Machine-learning estimates, not calculations

| Crystal | Theory | Remark | Ideal work of separation [J/m²] |
|---|---|---|---|
| tetragonal MoO2(100) on a PdGa(100) substrate | surrogate r2SCAN+rVV10 | - | 0.99 |
| LaCuO3(11-20) on an AlN(11-20) substrate | surrogate r2SCAN+rVV10 | this method failed a lab check: work of separation | 2.41 |
| NiAl(110) on a PdCoO2(01-15) substrate | surrogate r2SCAN+rVV10 | - | 2.84 |
| MgCu2(111) on a Sr2Si(001) substrate | surrogate r2SCAN+rVV10 | this method failed a lab check: work of separation | 2.15 |
| Zr2InN(10-10) on a TaGe2(10-10) substrate | surrogate r2SCAN+rVV10 | - | 2.71 |
| MgF2(101) on a CaMg2Sb2(10-11) substrate | surrogate r2SCAN+rVV10 | - | 0.64 |
| Pm-3m Ti3AlC(110) on R-3m LaSb5O12(10-14) | surrogate r2SCAN+rVV10 | this method failed a lab check: work of separation | 4.95 |
| La10Si8O3(10-10) on a NbSb2(10-1) substrate | surrogate r2SCAN+rVV10 | - | 1.71 |
| LiI(100) on a NaCl(100) substrate | surrogate r2SCAN+rVV10 | - | 0.23 |
| P42/n Nb3Si(100) on Fm-3m YB12(100) | surrogate r2SCAN+rVV10 | - | 4.48 |
| RbH(100) on an AcOCl(001) substrate | surrogate r2SCAN+rVV10 | - | 0.21 |
| Ni3Se2(01-12) on a Mo2C(010) substrate | surrogate r2SCAN+rVV10 | - | 2.85 |